* HgAuHf₄ (space group P4/mmm, No. 123), neutral missing gold atom (v_Au), under gold-rich conditions: ML-r2SCAN+rVV10 defect formation energy 2.08 eV
* Ni₄SrBaGe₂ (space group P6̄m2, No. 187): ML-r²SCAN plasma frequency 4.91 eV
* La9Mg9Cu3Ni2Pt12 (space group I4mm): ML-r²SCAN plasma frequency 2.84 eV
* Al₁₂O₁₇ (space group Cmcm, No. 63), native aluminum interstitial (Alᵢ): ML-r2SCAN with HSE06 band edges (remark: further charges may be stable) transition level above valence band (+1/0) 3.52 eV
* ScSbO₄ (space group Cmmm, No. 65), (0 1 0) face, from the bulk band edges: ML-HSE06 ionization energy 8.78 eV
* Zr (space group P63/mmc), dilute Sn solute: ML-r²SCAN heat of solution from its element -1.29 eV
* a-Ti₀.₇Ge₀.₃O₂ in contact with GaN: ML-r2SCAN with hybrid band edges (remark: a learned potential made the glass; this method failed a lab check) electron barrier 1.05 eV
* monolayer TiS3 on Mo(111): ML-r2SCAN+rVV10 with HSE06 band edges (remark: this method failed a lab check) electron barrier 0.05 eV
* AlGaN₂(0001)/ZrNi₂Ga interface: ML-r²SCAN interface energy 0.86 J/m²
* Mo₈Cu₇PbO₃₂ (space group C2, No. 5): ML-r2SCAN+U predicted band gap 1.36 eV
* PdGeAs₂ (space group Pmc2₁, No. 26): ML-r2SCAN+rVV10 energy of formation -0.20 eV/atom
* a-Si₀.₈₄Bi₀.₁₃Hf₀.₀₃OxNy (N/(N+O) = 0.44): ML-r2SCAN with HSE06's shift (remark: a learned potential made the glass; this method failed a lab check) predicted Tauc gap 3.94 eV
* Sn₂Pd₃As₂ (space group C2/m, No. 12), (0 0 1) face: ML-r²SCAN work function 4.58 eV
* Ca₄S₃ (space group R3̄m, No. 166): ML-r2SCAN+rVV10 shear modulus 27.1 GPa
* Cd₂K₂CsCl₇ (space group I4/mmm, No. 139): ML-HSE06 predicted band gap 4.01 eV
* C₃H₁₁ScOPo (space group C2/c, No. 15): ML-r2SCAN+rVV10 (remark: without LO-TO splitting) top optical phonon 3427 cm-1